Estimated by a model fitted to DFT

According to estimated r2SCAN+rVV10, cubic GeTe (111) on a Ba2ZrO4 (110) substrate has a work of separation of 0.67 J/m².